ML-r2SCAN+rVV10 with HSE06 band edges predicts that Im-3m W(111) on R3m InGaZnO4(11-20) (remark: this method failed a lab check) has an E_c − E_F at the interface of 0.0 eV.